Q: What does ML-r2SCAN with HSE06 band edges give for a Ta₃Sn/GaSb (100) Schottky junction (remark: this method failed a lab check)?
A: The φBn is 0.47 eV.

Q: What does ML-r2SCAN with HSE06 band edges give for a LaPb₃/AlGaN₂ (000-1) Schottky junction (remark: this method failed a lab check)?
A: The φBn is 2.38 eV.